compound	symmetry	functional	hole mass [m_e]
CsLi<sub>6</sub>TlPb<sub>2</sub>F<sub>12</sub>	P-1	ML-r2SCAN	3.3